Surrogate-model predictions

Task: estimate the ML-r²SCAN+rVV10 result for the cubic AlAs(110)/cubic Cu3NbSe4(110) interface.
Answer: ideal work of separation (W_sep) 0.84 J/m2